Estimates, from a fitted model

Columns: ML-estimated lattice thermal conductivity [W/(m K)]; ML-estimated bulk modulus [GPa]
Sr5Al2As6 is 1.4 48.3
Tb2GePtSe6 is 1.3 66
TlAlTe2 is 0.52 23.0
FeN3 is 18 65
Ce0.91Fe3.96Ru0.04Sb11.97 is 1.5 90
Fe6Al2Ca5 is 3.9 56
Pt8CoSr2 is 2.9 167
AgSe is 0.62 40.8
Ca5As6Os2 is 1.9 62
GaMg3Sb3 is 2.0 39.9
CuSbSeO is 1.3 79
GeTiTe3 is 1.5 34.1
Fe2NdAs1.4P0.6 is 5.0 91
InCoNb (space group F-43m) is 6.3 159
ErSbSe3 is 1.0 41.4
ordered Ba3Ga0.75Al0.25Sb3 is 0.78 31.6
DySbPd is 4.7 97
In0.539Nb2.38Ta0.62Te4 is 2.2 73
Pd0.995Ir0.005As2 (space group Pa-3) is 12 152
AgTbP2 is 3.6 94